Machine-learning estimates, not calculations

* Pnma CaZrO3(010) on P-42m AgIn5Se8(001): ML-r²SCAN+rVV10 work per unit area to separate the interface into two free surfaces 0.72 J/m^2
* Ni<sub>2</sub>B(211)/NbPd<sub>3</sub>(101) interface: ML-r²SCAN+rVV10 work per unit area to separate the interface into two free surfaces 4.64 J/m^2
* TiW(110) [bcc (110)]/CrSi<sub>2</sub>(10-10) interface: ML-r²SCAN+rVV10 (remark: this method failed a lab check: work of separation) work per unit area to separate the interface into two free surfaces 4.67 J/m^2
* Sr<sub>3</sub>As<sub>4</sub>(010)/LiC(101) interface: ML-r²SCAN+rVV10 work per unit area to separate the interface into two free surfaces 0.5 J/m^2
* MnPS<sub>3</sub>(001)/Ba<sub>5</sub>Nb<sub>4</sub>O<sub>15</sub>(0001) interface: ML-r²SCAN+rVV10 work per unit area to separate the interface into two free surfaces 0.38 J/m^2
* MnAs(10-10)/HfGe<sub>2</sub>(001) interface: ML-r²SCAN+rVV10 work per unit area to separate the interface into two free surfaces 1.48 J/m^2
* MgB<sub>2</sub>(10-11)/ZrB<sub>12</sub>(111) interface: ML-r²SCAN+rVV10 work per unit area to separate the interface into two free surfaces 3.51 J/m^2
* hexagonal C(0001)/InF<sub>3</sub>(01-12) interface: ML-r²SCAN+rVV10 (remark: this method failed a lab check: work of separation) work per unit area to separate the interface into two free surfaces 0.24 J/m^2